Surrogate-model predictions

## Cu(110)/InGaSb2(001) [zincblende (100)] interface
ML-r2SCAN+rVV10 results
remark: this method failed a lab check: work of separation
interface separation energy: 1.7 J/m²

## Sb(0001)/GaP(110) interface
ML-r2SCAN+rVV10 results
remark: this method failed a lab check: work of separation
interface separation energy: 0.4 J/m²

## Ni2Si(001)/NbTe2(20-1) interface
ML-r2SCAN+rVV10 results
interface separation energy: 1.3 J/m²

## Hf3Al3C5(0001)/Ru2B3(10-10) interface
ML-r2SCAN+rVV10 results
interface separation energy: 3.6 J/m²

## cubic La(111)/AgGaS2(101) interface
ML-r2SCAN+rVV10 results
remark: this method failed a lab check: work of separation
interface separation energy: 2.3 J/m²

## SrMg(110)/Ba3Nb2O8(0001) interface
ML-r2SCAN+rVV10 results
remark: this method failed a lab check: work of separation
interface separation energy: 0.6 J/m²

## Y3Ge5(011)/Ba2ZnO3(001) interface
ML-r2SCAN+rVV10 results
remark: this method failed a lab check: work of separation
interface separation energy: 1.6 J/m²

## Cu(100)/Th(111) interface
ML-r2SCAN+rVV10 results
interface separation energy: 3 J/m²

## Hf2Si(001)/K2MgH4(001) interface
ML-r2SCAN+rVV10 results
remark: this method failed a lab check: work of separation
interface separation energy: 0.6 J/m²

## WB(001)/IrGe4(10-11) interface
ML-r2SCAN+rVV10 results
interface separation energy: 2.3 J/m²

## Nb4O5(201)/CdCl2(0001) interface
ML-r2SCAN+rVV10 results
remark: this method failed a lab check: work of separation
interface separation energy: 0.5 J/m²

## Pm-3m SrMg(111) on P63/m Ba4Ta2O9(0001)
ML-r2SCAN+rVV10 results
remark: this method failed a lab check: work of separation
interface separation energy: 1 J/m²

## CoSn2(101)/TiO(20-1) interface
ML-r2SCAN+rVV10 results
interface separation energy: 1.8 J/m²

## Na2Te(111)/AlAsO4(0001) interface
ML-r2SCAN+rVV10 results
interface separation energy: 0.7 J/m²

## Os(0001)–CaTiO3(001) interface
ML-r2SCAN+rVV10 results
remark: this method failed a lab check: a work of adhesion's change between two substrates
work of interfacial separation per unit area: 1.5 J/m²

## Pmmn TaNi3(010) on Pnma TiSi(210)
ML-r2SCAN+rVV10 results
interface separation energy: 4.3 J/m²

## I4/mcm Mo5Ge3(110) on Fm-3m Ni(111)
ML-r2SCAN+rVV10 results
interface separation energy: 3.9 J/m²

## Ag2F(01-11)/Ar(100) interface
ML-r2SCAN+rVV10 results
remark: this method failed a lab check: work of separation
interface separation energy: 0.2 J/m²

## Ca(100)/Bi2SiO5(100) interface
ML-r2SCAN+rVV10 results
remark: this method failed a lab check: work of separation
interface separation energy: 3 J/m²

## MgGeO3(11-1)/Na2O(111) interface
ML-r2SCAN+rVV10 results
interface separation energy: 1.3 J/m²

## RuGa2(001)/LiI(110) interface
ML-r2SCAN+rVV10 results
interface separation energy: 0.9 J/m²

## Lu2Ti2O7(100)/BeO(11-20) interface
ML-r2SCAN+rVV10 results
interface separation energy: 1 J/m²